ML-r²SCAN+U predicts that SiNb2O6 [I41/acd] (at 300 K) has a lattice thermal conductivity without isotope scattering of 9.4 W/m·K.
ML-r²SCAN+U predicts that ZnCdB8O14 [P1] (at 300 K) has a lattice thermal conductivity without isotope scattering of 6.7 W/m·K.
ML-r2SCAN predicts that monoclinic Ag2La2GeO6 [C2/m] (T = 300 K) has a lattice thermal conductivity without isotope scattering of 4.1 W/m·K.
ML-r2SCAN gives Sr3CaU4Pb8O24 [R3m] a direction-averaged phonon thermal conductivity of the isotopically pure crystal at 300 K from the Boltzmann transport equation with r2SCAN of 1.41 W/m·K.
ML-r²SCAN+rVV10 gives rhombohedral CdInSnPS4 [R3m] a direction-averaged phonon thermal conductivity of the isotopically pure crystal at 300 K from the Boltzmann transport equation with r2SCAN of 0.81 W/m·K.
ML-r²SCAN+U predicts that double perovskite Sm2NiMnO6 (T = 300 K) has a lattice thermal conductivity without isotope scattering of 6.8 W/m·K.
ML-r²SCAN+rVV10 predicts that monoclinic Y5AgSe8 [C2/m] (T = 300 K) has a lattice thermal conductivity without isotope scattering of 1.06 W/m·K.
ML-r2SCAN gives Cu2ZnSiTe3S [Cm] (at 300 K) a lattice thermal conductivity without isotope scattering of 6.1 W/m·K.
ML-r2SCAN predicts that rhombohedral Cd2SeS [R3m] (temperature: 300) has a direction-averaged phonon thermal conductivity of the isotopically pure crystal at 300 K from the Boltzmann transport equation with r2SCAN of 7.5 W/m·K.
ML-r2SCAN predicts that tetragonal Sr3Ca4TiGeO11 [P4/mmm] (T = 300 K) has a lattice thermal conductivity without isotope scattering of 2.98 W/m·K.
ML-r²SCAN+U gives monoclinic Rb3GaO3 [C2/m] (T = 300 K) a lattice thermal conductivity without isotope scattering of 0.96 W/m·K.
ML-r2SCAN gives orthorhombic CaAc2Sn2O6 [Pnma] a direction-averaged phonon thermal conductivity of the isotopically pure crystal at 300 K from the Boltzmann transport equation with r2SCAN of 2.62 W/m·K.
ML-r2SCAN gives monoclinic Mg5Zn2(BO3)4F2 [C2/c] (T = 300 K) a lattice thermal conductivity without isotope scattering of 5.9 W/m·K.
ML-r2SCAN predicts that orthorhombic NaPrMg6S8 [Immm] has a direction-averaged phonon thermal conductivity of the isotopically pure crystal at 300 K from the Boltzmann transport equation with r2SCAN of 2.93 W/m·K.
ML-r2SCAN gives LiTaO2 [P63/mmc] (temperature: 300) a direction-averaged phonon thermal conductivity of the isotopically pure crystal at 300 K from the Boltzmann transport equation with r2SCAN of 26.7 W/m·K.
ML-r²SCAN+rVV10 predicts that rhombohedral KPrS2 [R-3m] (T = 300 K) has a lattice thermal conductivity without isotope scattering of 4.4 W/m·K.
ML-r²SCAN+rVV10 gives trigonal YSnSe3 [P-31m] (temperature: 300) a direction-averaged phonon thermal conductivity of the isotopically pure crystal at 300 K from the Boltzmann transport equation with r2SCAN of 3.12 W/m·K.
ML-r2SCAN gives monoclinic Ca2Bi2O7 [C2/c] (temperature: 300) a direction-averaged phonon thermal conductivity of the isotopically pure crystal at 300 K from the Boltzmann transport equation with r2SCAN of 2.42 W/m·K.
ML-r2SCAN predicts that orthorhombic Mg3ZnO4 [Pmn2_1] has a direction-averaged phonon thermal conductivity of the isotopically pure crystal at 300 K from the Boltzmann transport equation with r2SCAN of 35 W/m·K.
ML-r2SCAN predicts that monoclinic Y2Te3O12 [C2/c] (temperature: 300) has a direction-averaged phonon thermal conductivity of the isotopically pure crystal at 300 K from the Boltzmann transport equation with r2SCAN of 4.7 W/m·K.
ML-r2SCAN gives triclinic Sc(TeO3)F [P-1] (T = 300 K) a lattice thermal conductivity without isotope scattering of 3.08 W/m·K.
ML-r2SCAN gives monoclinic NaAgAu2Ti2O6 [C2] (T = 300 K) a lattice thermal conductivity without isotope scattering of 5.0 W/m·K.
ML-r2SCAN gives monoclinic LiC4O2F2H3S [C2/m] (T = 300 K) a lattice thermal conductivity without isotope scattering of 1.37 W/m·K.
ML-r2SCAN predicts that CaBa4O5 [I4/m] has a direction-averaged phonon thermal conductivity of the isotopically pure crystal at 300 K from the Boltzmann transport equation with r2SCAN of 1.92 W/m·K.